Learned estimates of DFT results for possibly hypothetical materials (not simulated directly):

Crystal & Symmetry & System & Method & Remark & Result \\
\hline
BeAl$_2$O$_4$(100) (olivine structure) with a Sb(0001) overlayer & - & - & ML-r2SCAN+rVV10 with HSE06 band edges & - & Schottky barrier height for electrons 5.4 eV \\
copper niobium oxide (CuNb$_3$O$_8$) & P2$_1$/m, #11 & at 300 K & ML-r2SCAN+U+rVV10 & - & lattice thermal conductivity κ$_{pure}$ of isotopically pure material 2.1 W m⁻¹ K⁻¹ \\
Hf2VAl3 & R-3m & - & ML-r2SCAN & - & plasma frequency 2.1 eV \\
ruthenium platinum phosphide (Ru$_3$Pt$_2$P$_2$) & Pmmn, #59 & - & ML-r2SCAN+rVV10 & - & enthalpy of formation -0.4 eV atom⁻¹ \\
thallium barium neptunium sulfide (Tl$_2$BaNp$_2$S$_7$) & I4/mmm, #139 & - & ML-r2SCAN+rVV10 & - & predicted band gap E$_g$ 0.1 eV \\
V2Ge18Mo11Ru3 & I-4m2 & - & ML-r2SCAN & - & plasma frequency 1.9 eV \\
Y$_4$Te$_3$O$_3$ & R3m, #160 & tellurium-site vacancy & ML-HSE06 & further charges may be stable & trap level E$_t$ − E$_v$ (+/0) 1.3 eV \\
mercury tungsten oxide (HgW$_4$O$_{12}$) & Im-3m, #229 & neutral oxygen-site vacancy, O-rich & ML-r2SCAN+U & - & E$_f$ 4.0 eV \\
palladium mercury telluride (Pd$_4$Hg$_3$Te$_2$) & P-4m2, #115 & - & ML-r2SCAN+rVV10 & - & compression modulus 90 GPa \\
Sr$_{10}$Si$_6$F & R-3c, #167 & - & ML-r2SCAN & - & enthalpy of formation -0.8 eV atom⁻¹ \\
C5H4NO3PSn & P21/c & - & ML-r2SCAN+rVV10 & - & enthalpy of formation -0.6 eV atom⁻¹ \\
ordered YSe$_{0.25}$S$_{0.75}$ & Pm-3m, #221 & - & ML-r2SCAN & - & enthalpy of formation -2.2 eV atom⁻¹ \\
titanium telluride (TiTe) & Pm-3m, #221 & (1 1 1) surface plane & ML-r2SCAN+rVV10 & - & surface energy per unit area 0.5 J/m² \\
intermetallic LuFeSn & Pnma, #62 & - & ML-r2SCAN & - & plasma frequency 1.9 eV \\
interface of β-Ga$_{1.25}$Al$_{0.75}$O$_3$ with β-Ga$_{0.75}$Al$_{1.25}$O$_3$, pseudomorphic on β-Ga$_2$O$_3$(001) & - & - & an ML model of a dielectric-dependent hybrid with spin–orbit coupling & this method failed a lab check & hole barrier from β-Al$_{0.75}$Ga$_{1.25}$O$_3$ into β-Al$_{1.25}$Ga$_{0.75}$O$_3$ 0.1 eV \\
KEuO2 & P63/mmc & at 300 K & ML-r2SCAN & - & lattice thermal conductivity κ$_{pure}$ of isotopically pure material 7 W m⁻¹ K⁻¹ \\